ML-r²SCAN+rVV10 and r²SCAN gives MgZn4Te5 in P3m1 a ΣI_IR of 1623 km/mol.